At the ML-r²SCAN level, amorphous Ge–Si–Se (50 at.% Ge, 26 at.% Si and 24 at.% Se) (remark: a learned potential made the glass) shows a static dielectric constant of 17.
At the ML-r²SCAN level, amorphous Sb–Se–S (32 at.% Sb, 65 at.% Se and 3 at.% S) (remark: a learned potential made the glass) shows a static dielectric constant of 25.
According to ML-r²SCAN, amorphous Mo41Zr31Pb28 oxide (remark: a learned potential made the glass) has a static dielectric constant of 18.
According to ML-r²SCAN, amorphous aluminum silicon barium oxide (Si/(Al+Si+Ba) = 0.17, Ba/(Al+Si+Ba) = 0.04) (remark: a learned potential made the glass) has a static dielectric constant of 8.
At the ML-r²SCAN level, amorphous As–Sb–Te (25 at.% As, 40 at.% Sb and 35 at.% Te) (remark: a learned potential made the glass) shows a static dielectric constant of 40.
According to ML-r²SCAN, amorphous Ga–Ge–Sb–Te (20 at.% Ga, 37 at.% Ge, 12 at.% Sb and 31 at.% Te) (remark: a learned potential made the glass) has a static dielectric constant of 23.
According to ML-r²SCAN, amorphous lithium magnesium oxide (Mg/(Li+Mg) = 0.39) (remark: a learned potential made the glass) has a static dielectric constant of 9.
At the ML-r²SCAN level, amorphous B-Y-O (cation ratio B:Y = 85:15) (remark: a learned potential made the glass) shows a static dielectric constant of 5.9.
At the ML-r²SCAN level, amorphous aluminum hafnium tantalum lanthanum oxide (Hf/(Al+Hf+Ta+La) = 0.26, Ta/(Al+Hf+Ta+La) = 0.23, La/(Al+Hf+Ta+La) = 0.2) (remark: a learned potential made the glass) shows a static dielectric constant of 17.
At the ML-r²SCAN level, amorphous silicon strontium magnesium oxide (Sr/(Si+Sr+Mg) = 0.33, Mg/(Si+Sr+Mg) = 0.15) (remark: a learned potential made the glass) shows a static dielectric constant of 8.
At the ML-r²SCAN level, amorphous TiBON (30.7 at.% Ti, 6.7 at.% B, 44.4 at.% O and 18.1 at.% N) (remark: a learned potential made the glass) shows a static dielectric constant of 28.
According to ML-r²SCAN, amorphous SiAlON (28.6 at.% Si, 6.3 at.% Al, 61.8 at.% O and 3.3 at.% N) (remark: a learned potential made the glass) has a static dielectric constant of 4.4.
At the ML-r²SCAN level, amorphous tantalum hafnium zirconium oxide (Hf/(Ta+Hf+Zr) = 0.33, Zr/(Ta+Hf+Zr) = 0.08) (remark: a learned potential made the glass) shows a static dielectric constant of 19.
According to ML-r²SCAN, amorphous BiHfON (22.9 at.% Bi, 20.3 at.% Hf, 21 at.% O and 35.8 at.% N) (remark: a learned potential made the glass) has a static dielectric constant of 28.
According to ML-r²SCAN, amorphous Ga40Zn32Hf28 oxide (remark: a learned potential made the glass) has a static dielectric constant of 14.
According to ML-r²SCAN, amorphous silicon indium oxide (In/(Si+In) = 0.25) (remark: a learned potential made the glass) has a static dielectric constant of 6.0.
According to ML-r²SCAN, amorphous ZrAlON (26.7 at.% Zr, 9.4 at.% Al, 56.9 at.% O and 7 at.% N) (remark: a learned potential made the glass) has a static dielectric constant of 21.
At the ML-r²SCAN level, amorphous Ir68Si22Zr10 oxide (remark: a learned potential made the glass) shows a static dielectric constant of 12.
At the ML-r²SCAN level, amorphous phosphorus boron zinc silicon oxide (B/(P+B+Zn+Si) = 0.36, Zn/(P+B+Zn+Si) = 0.15, Si/(P+B+Zn+Si) = 0.12) (remark: a learned potential made the glass) shows a static dielectric constant of 4.9.
According to ML-r²SCAN, amorphous hafnium titanium aluminum zirconium oxide (Ti/(Hf+Ti+Al+Zr) = 0.34, Al/(Hf+Ti+Al+Zr) = 0.13, Zr/(Hf+Ti+Al+Zr) = 0.1) (remark: a learned potential made the glass) has a static dielectric constant of 21.
At the ML-r²SCAN level, amorphous Ge–As–Te–Se (25 at.% Ge, 3 at.% As, 17 at.% Te and 55 at.% Se) (remark: a learned potential made the glass) shows a static dielectric constant of 10.
At the ML-r²SCAN level, amorphous Hf57La43 oxynitride with 31% N (remark: a learned potential made the glass) shows a static dielectric constant of 24.
According to ML-r²SCAN, amorphous silicon aluminum boron titanium oxide (Al/(Si+Al+B+Ti) = 0.26, B/(Si+Al+B+Ti) = 0.1, Ti/(Si+Al+B+Ti) = 0.07) (remark: a learned potential made the glass) has a static dielectric constant of 5.0.
According to ML-r²SCAN, amorphous aluminum scandium oxide (Al0.73Sc0.27O1.5) (remark: a learned potential made the glass) has a static dielectric constant of 11.
According to ML-r²SCAN, amorphous Ti89Y11 oxide (remark: a learned potential made the glass) has a static dielectric constant of 31.
According to ML-r²SCAN, amorphous In63Sc37 oxide (remark: a learned potential made the glass) has a static dielectric constant of 18.
According to ML-r²SCAN, amorphous hafnium tantalum titanium niobium oxide (Ta/(Hf+Ta+Ti+Nb) = 0.14, Ti/(Hf+Ta+Ti+Nb) = 0.13, Nb/(Hf+Ta+Ti+Nb) = 0.11) (remark: a learned potential made the glass) has a static dielectric constant of 20.
At the ML-r²SCAN level, amorphous Ti75Sc25 oxide (remark: a learned potential made the glass) shows a static dielectric constant of 29.
At the ML-r²SCAN level, amorphous boron aluminum oxide (B0.63Al0.37O1.5) (remark: a learned potential made the glass) shows a static dielectric constant of 5.0.
According to ML-r²SCAN, amorphous LaAlON (26 at.% La, 15.9 at.% Al, 48.8 at.% O and 9.3 at.% N) (remark: a learned potential made the glass) has a static dielectric constant of 21.
According to ML-r²SCAN, amorphous barium aluminum oxide (Al/(Ba+Al) = 0.33) (remark: a learned potential made the glass) has a static dielectric constant of 15.
According to ML-r²SCAN, amorphous SiMgON (31.3 at.% Si, 8.8 at.% Mg, 37.2 at.% O and 22.8 at.% N) (remark: a learned potential made the glass) has a static dielectric constant of 7.1.